# Machine-learning estimates

| crystal | method | remark | W_sep [J/m2] |
|---|---|---|---|
| cubic ScS(100)/sulvanite-type Cu₃VSe₄(110) interface, lattice match 2 | ML-r2SCAN+rVV10 | this method failed a lab check | 0.89 |
| hexagonal C(0001)/tetragonal Sn(101) interface | ML-r2SCAN+rVV10 | this method failed a lab check | 0.35 |
| orthorhombic SrNbO₃(010)/rock-salt InTe(100) interface | ML-r2SCAN+rVV10 | this method failed a lab check | 1.21 |
| marcasite-type OsSb₂(010)/rhombohedral ZnGeO₃(0001) interface | ML-r2SCAN+rVV10 | this method failed a lab check | 0.49 |
| Heusler Co₂MnSn(100)/scheelite-type CaZnF₄(112) interface | ML-r2SCAN+rVV10 | this method failed a lab check | 1.14 |
| TiO₂(112) (I4₁/amd)/hexagonal ZnO(10-10) interface | ML-r2SCAN+rVV10 | this method failed a lab check | 1.21 |
| α-Pt₂Si(101)/cubic CaS(100) interface | ML-r2SCAN+rVV10 | this method failed a lab check | 0.98 |
| tetragonal InGaAs₂(112) [zincblende (110)]/hexagonal LiO(10-10) interface | ML-r2SCAN+rVV10 | this method failed a lab check | 0.27 |
| cubic TlBr(110)/tetragonal Sr₃SiO₅(101) interface | ML-r2SCAN+rVV10 | this method failed a lab check | 0.90 |
| tetragonal ZnF₂(100)/trigonal Er₂O₂Se(0001) interface, lattice match 2 | ML-r2SCAN+rVV10 | this method failed a lab check | 1.32 |
| Pm-3m RuAl(100) on P-4m2 HgCdTe2(001) [zincblende (100)] | ML-r2SCAN+rVV10 | this method failed a lab check | 2.74 |
| cubic Cu₃NbS₄(110)/cubic CaS(100) interface, lattice match 2 | ML-r2SCAN+rVV10 | this method failed a lab check | 0.70 |